Properties predicted by machine learning for known or invented materials (not calculations)

Q: What does ML-GGA-PBEsol give for rhombohedral Pt₂Au₂Hg in #166?
A: The E_form is 0.01 eV atom⁻¹.